ML-r²SCAN+rVV10 gives the BaMg2As2(0001) (P-3m1)/Ba3As2O8(0001) (R-3m) interface (remark: this method failed a lab check) a work of separation of 0.70 J m⁻².
ML-r²SCAN gives Cu3Ta on amorphous ZrO2 (remark: a learned potential made the glass) a work of separation with slabs frozen at the interface geometry of 1.55 J m⁻².
an ML model of a learned potential predicts that amorphous S51Si6Se43 has a mass density of 2.86 g/cm³.
ML-HSE06+D3 gives SrCu2S2 in R-3 an estimated electronic band gap of 2.36 eV.